Formula & Symmetry & Theory & Result \\
\hline
Rb2Co(H2V2O7)2·2H2O & P-1 & ML-HSE06 & electronic contribution to the dielectric constant 3.01 \\
Pb2PtCl6 & P21/c & ML-r²SCAN and r²SCAN+rVV10 & electronic contribution to the dielectric constant 4.80 \\
CoNd2O14Se2Te2 & P-1 & ML-HSE06 & electronic contribution to the dielectric constant 3.28 \\
Hf2La4MgO12Zn & P2_1/c & ML-HSE06 & electronic contribution to the dielectric constant 4.19 \\
KLiCuTaS4 & Ama2 & ML-r²SCAN and r²SCAN+rVV10 & electronic contribution to the dielectric constant 4.13 \\
SbP2O6F & C2/c & ML-r2SCAN & ε_elec from r2SCAN 2.82 \\
CaCeHf2SiN6 & Pmna & ML-r2SCAN & ε_elec from r2SCAN 8.5 \\
Cd9Cl32Cs9F15Zn14 & I4/mcm & ML-r²SCAN and r²SCAN+rVV10 & electronic contribution to the dielectric constant 3.02 \\
BaY2PdSe4 & Cmcm & ML-HSE06 & electronic contribution to the dielectric constant 7.24 \\
O9P3Sn & P312 & ML-r2SCAN & electronic contribution to the dielectric constant 2.62 \\
Co5P2OF18 & P42/nmc & ML-HSE06 & electronic contribution to the dielectric constant 2.23 \\
CaNb4O11 & P6_322 & ML-r2SCAN & electronic contribution to the dielectric constant 5.64 \\
NiRuSb2Zr2 & I-42d & ML-r2SCAN & ε_elec from r2SCAN 17.8 \\
O6SZn7 & C2 & ML-r²SCAN+U and HSE06 & electronic contribution to the dielectric constant 4.10 \\
Bi2OS2 & P2_12_12 & ML-r2SCAN & electronic contribution to the dielectric constant 10.0 \\
Hf3N4O2Ti & Ibca & ML-r2SCAN & electronic contribution to the dielectric constant 7.88 \\
MnO6SbV & Pbcn & ML-HSE06, on the structure from r²SCAN+rVV10 & ion-clamped dielectric constant from the HSE06 hybrid functional 5.00 \\
PPtS4Sb & P2_1/m & ML-r²SCAN+rVV10 and PBEsol+U & electronic contribution to the dielectric constant 10.4 \\
BaCd3S4 & Pm & ML-HSE06 & electronic contribution to the dielectric constant 5.31 \\
AgCsS3Zr & Cmcm & ML-HSE06 & electronic contribution to the dielectric constant 6.11 \\
BaO5PtSc2 & P-4b2 & ML-PBEsol+U & electronic contribution to the dielectric constant 5.94 \\
Cl21In15MgTl4 & I4/m & ML-HSE06 & electronic contribution to the dielectric constant 5.12 \\
Cr3Mo3PdF20 & R-3 & ML-HSE06 & electronic contribution to the dielectric constant 2.91 \\
RbPO2 & P1 & ML-HSE06 & electronic contribution to the dielectric constant 2.44 \\
SSe4Zn5 & I-4m2 & ML-HSE06 & electronic contribution to the dielectric constant 5.90 \\
Bi2Mn3O9 & I23 & ML-HSE06 & electronic contribution to the dielectric constant 7.09 \\
Bi2ClF5 & Immm & ML-HSE06 & electronic contribution to the dielectric constant 3.56 \\
BaSrSi2O6 & C2/c & ML-HSE06, on the structure from r²SCAN & ion-clamped dielectric constant from the HSE06 hybrid functional 2.70 \\
CoInS4Zn & P4_122 & ML-HSE06 & electronic contribution to the dielectric constant 7.67 \\
B6BrNa3O10 & Pnma & ML-PBEsol+U & electronic contribution to the dielectric constant 2.56 \\
Ba4NbO8Rh & Cmmm & ML-r2SCAN & electronic contribution to the dielectric constant 5.12 \\
CdHgS2 & R3m & ML-r2SCAN & ε_elec from r2SCAN 7.69 \\